Predictions of a model fitted to DFT

| crystal | theory | remark | estimated optical band gap E_g from the Tauc plot [eV] |
|---|---|---|---|
| amorphous Bi20Te76Se4 | ML-r²SCAN with HSE06's shift | a learned potential made the glass; this method failed a lab check | 0.65 |